Compound & Space group & System & Theory & Remark & Result \\
\hline
a-TaMgTiON (18.8 at.% Ta, 14.8 at.% Mg, 2.5 at.% Ti, 57.4 at.% O and 6.4 at.% N) & - & - & an ML model of a learned potential & - & mass per unit volume 5.95 g/cm3 \\
amorphous As25Si11Ge15S49 & - & - & ML-r2SCAN+D3 & a learned potential made the glass & ΔE$_{form}$ -0.26 eV per atom \\
P63mc CdSe(11-20) on P4mm BaTiO3(100) & - & - & ML-r2SCAN+rVV10 with HSE06 band edges & - & valence band lineup (CdSe measured from BaTiO$_3$) 1.92 eV \\
trigonal silicon ditelluride (SiTe$_2$) & P$\bar{3}$m1 & V$_\text{Te}$ migration, path: the easiest & ML-r2SCAN+rVV10 on a learned potential's paths & - & diffusion barrier 0.81 eV \\
hexagonal TiCrCuO$_4$ & P6$_3$ & titanium–copper anti-site defect pair, charge: 0 & ML-r2SCAN+U+rVV10 & - & formation energy of a close antisite pair 1.98 eV \\
orthorhombic Au$_3$Ge$_2$ & Cmcm & (1 1 0) face & ML-r2SCAN+rVV10 & - & WF 4.71 eV \\
monoclinic RuCuAl$_2$Li$_6$F$_{18}$ & Cm & - & ML-HSE & - & ε$_∞$ 2.13 \\
orthorhombic Pa$_2$SrN$_4$ & Cmcm & (1 1 1) face & ML-r2SCAN+rVV10 & - & surface energy σ 1.36 J/m² \\
Ba2Mg2Ge3MoPd5 & Cm & - & ML-r²SCAN & - & bulk modulus B 71 GPa \\
trigonal LiBa$_2$ & P$\bar{3}$m1 & - & ML-r2SCAN+rVV10 & - & bulk modulus B 9.1 GPa \\
F$\bar{4}$3m TiPtGe(110) with a Fdd2 TiP$_2$S$_6$(110) overlayer & - & - & ML-r2SCAN+rVV10 & this method failed a lab check & ideal work of separation (W$_{sep}$) 1.33 J/m² \\
rhombohedral Ni$_3$Y$_4$PbO$_{14}$ & R$\bar{3}$m & - & ML-HSE & - & estimated band gap 1.85 eV \\